Predictions of a model fitted to DFT for real and hypothetical materials (not simulated directly).

[ML-r²SCAN+rVV10 with HSE06 band edges] orthorhombic InS(100) covered by cubic TiN(100) (remark: this method failed a lab check): n-type Schottky barrier = 0.03 eV
[ML-r²SCAN+rVV10 with HSE06 band edges] P6/mmm ZrB2(10-11) on Ia-3 Gd2O3(110) (remark: this method failed a lab check; 4f levels left out): n-type Schottky barrier = 1.50 eV
[ML-r²SCAN+rVV10 with HSE06 band edges] hexagonal BeO(0001)A covered by hexagonal Ti3SiC2(0001) (remark: this method failed a lab check): n-type Schottky barrier = 4.44 eV
[ML-r²SCAN+rVV10 with HSE06 band edges] cubic BP(100) covered by tetragonal Sr2Nb5O9(001) (remark: this method failed a lab check): n-type Schottky barrier = 1.14 eV
[ML-r²SCAN+rVV10 with HSE06 band edges] P63/mcm Ta5N6(0001) on P42/m PdS(110) (remark: this method failed a lab check): n-type Schottky barrier = -0.18 eV
[ML-r²SCAN+rVV10 with HSE06 band edges] trigonal BaZnO2(10-10) covered by orthorhombic YGe3(001) (remark: this method failed a lab check): n-type Schottky barrier = 1.02 eV
[ML-r²SCAN+rVV10 with HSE06 band edges] tetragonal AgGaS2(101) covered by tetragonal ZrAl3(001) (remark: this method failed a lab check): n-type Schottky barrier = 0.71 eV
[ML-r²SCAN+rVV10 with HSE06 band edges] orthorhombic LaYO3(100) covered by cubic Ni(100) (remark: this method failed a lab check): n-type Schottky barrier = 2.69 eV
[ML-r²SCAN+rVV10 with HSE06 band edges] orthorhombic Sr2In2O5(100) covered by monoclinic MoO2(10-1) (remark: this method failed a lab check): n-type Schottky barrier = 0.89 eV
[ML-r²SCAN+rVV10 with HSE06 band edges] tetragonal CuInTe2(001) covered by TiSi2(010) (Cmcm), lattice match 2 (remark: this method failed a lab check): n-type Schottky barrier = 0.65 eV
[ML-r²SCAN+rVV10 with HSE06 band edges] cubic PbPo(100) covered by rhombohedral LaCuO3(10-14) (remark: this method failed a lab check): n-type Schottky barrier = 0.27 eV
[ML-r²SCAN+rVV10 with HSE06 band edges] orthorhombic BiVO4(001) covered by monoclinic TiO(001) (remark: this method failed a lab check): n-type Schottky barrier = 0.31 eV